- Ir4RhSr (F-43m): ML-DFT-r2SCAN cohesive energy 6.08 eV/atom
- Hf3Ce5N8 (R-3m): ML-r2SCAN+rVV10 cohesive energy 6.89 eV/atom
- Zn3Ti7H2 (Cmmm): ML-DFT-r2SCAN cohesive energy 3.81 eV/atom
- Y3Pd4Mg (I4/mmm): ML-DFT-r2SCAN cohesive energy 4.69 eV/atom
- MoLuScO6 (Pnc2): ML-DFT-r2SCAN cohesive energy 6.58 eV/atom
- BaGeBi2Pd12 (I-4m2): ML-DFT-r2SCAN cohesive energy 4.05 eV/atom
- La3C3S (P-6m2): ML-r2SCAN+rVV10 cohesive energy 6.50 eV/atom
- La5Y8CuBIr2 (Pmm2): ML-DFT-r2SCAN cohesive energy 4.82 eV/atom